Surrogate-model predictions

[surrogate r2SCAN+rVV10] cubic BaO(100) grown on ilmenite-type CaSnO3(10-14): interfacial work of separation = 0.75 J m⁻²